Machine-learning estimates, not calculations

orthorhombic Si2N2O, nearest-neighbor pair of zinc at a silicon site and sulfur on the nitrogen site by ML-estimated HSE06 (remark: shallow levels aren't counted) => thermodynamic +1/0 level above the valence band 0.54 eV
theta-Al2O3, nearest-neighbor pair of Ta at an Al site and Fe at an Al site by estimated HSE06 => complex binding energy with E_F at the conduction band's bottom 0.44 eV
zinc-blende SiGe, 1NN complex of Sb substituting for Si with one Fe atom in an interstitial position, an ordered alloy by ML-estimated HSE06 => neutral binding energy 0.05 eV
silicon-I, pair made of a lattice vacancy and a vanadium interstitial defect by surrogate hybrid DFT (HSE06) => binding energy of the complex (isolated defects minus complex) for E_F at the VBM 1.75 eV
bulk hexagonal BN, Na_B-O_N pair by ML-HSE06 (remark: shallow levels aren't counted) => ε(0/-1) − E_V 1.68 eV
monoclinic HfO2, Be on Hf's site next to C on Hf's site by ML-predicted HSE06 => binding energy associated with Be_Hf(+1) + C_Hf(+1) → Be_Hf–C_Hf(+2) 1.4 eV
wurtzite BeO, mobile interstitial As with charge +5 by ML-predicted HSE06 => rate-limiting migration barrier 3.47 eV
α-quartz SiO2, Sc_Si-Sn_Si pair by ML-HSE06 => binding energy (positive if they attract) (Fermi level at the valence band's top) 0.39 eV